ML-r²SCAN with HSE06 band edges gives Sn on In's site in Cu2InAlS4 [I-42m] (remark: further charges may be stable) an acceptor ionization energy (0/-1) of 1.4 eV.
ML-HSE06 predicts that a gold vacancy defect in SiGe₂AsAu₂S₂ [Pnnm] (remark: further charges may be stable) has an acceptor ionization energy (0/-1) of 0.1 eV.
ML-DD-RSH-CAM predicts that the aluminum self-interstitial in ordered Ga₀.₅Al₀.₅Sb [R3m] (remark: further charges may be stable) has an acceptor ionization energy (0/-1) of 1.3 eV.
ML-DD-RSH-CAM gives a nitrogen atom occupying an oxygen lattice site in BiTl₈La₇O₂₄ [C2] (remark: further charges may be stable) an acceptor ionization energy (0/-1) of 1.8 eV.
ML-r²SCAN with HSE06 band edges gives a silicon atom occupying a nitrogen lattice site in NbMg₂Ca₃BN₆ [P-31m] (remark: further charges may be stable) an acceptor ionization energy (0/-1) of 1.1 eV.
ML-HSE06 predicts that a germanium vacancy defect in Ca₂GeO₄ [I4/mmm] (remark: further charges may be stable) has an acceptor ionization energy (0/-1) of 1.4 eV.
ML-r²SCAN+rVV10 with HSE06 band edges gives Ni on Cu's site in CuGaTe2 [I-42d] (remark: further charges may be stable) an acceptor ionization energy (0/-1) of 0.9 eV.
ML-HSE06 gives an iron atom occupying an aluminum lattice site in AlN [P6₃mc] (remark: further charges may be stable) an acceptor ionization energy (0/-1) of 3.4 eV.
ML-r²SCAN+rVV10 with HSE06 band edges predicts that a copper atom occupying a magnesium lattice site in CdMg₂Te₃ [Cc] (remark: further charges may be stable) has an acceptor ionization energy (0/-1) of 0.8 eV.
ML-r²SCAN+rVV10 with HSE06 band edges predicts that N on S's site in GeS2 [I-42d] (remark: further charges may be stable) has an acceptor ionization energy (0/-1) of 1.2 eV.
ML-r²SCAN with HSE06 band edges gives a calcium atom occupying a rubidium lattice site in Nd₂RbPTe₂ [P-3m1] (remark: further charges may be stable; 4f levels left out) an acceptor ionization energy (0/-1) of 1.2 eV.
ML-HSE06 predicts that a nitrogen atom occupying an oxygen lattice site in trirutile-type Ta₂MgO₆ (remark: further charges may be stable) has an acceptor ionization energy (0/-1) of 1.5 eV.
ML-HSE06 predicts that a palladium atom occupying a magnesium lattice site in Mg₂Ge [Fm-3m] (remark: further charges may be stable) has an acceptor ionization energy (0/-1) of 0.2 eV.
ML-HSE06 gives a nitrogen atom occupying a tellurium lattice site in Ba₂GeTe₄ [Ama2] (remark: further charges may be stable) an acceptor ionization energy (0/-1) of 0.4 eV.
ML-r²SCAN+rVV10 with HSE06 band edges gives a zinc vacancy defect in C₁₀H₁₀P₂S₆Zn [C2/c] (remark: further charges may be stable) an acceptor ionization energy (0/-1) of 2.0 eV.
ML-r²SCAN with HSE06 band edges predicts that N on O's site in Mg3V2O8 [R-3m] (remark: further charges may be stable) has an acceptor ionization energy (0/-1) of 2.6 eV.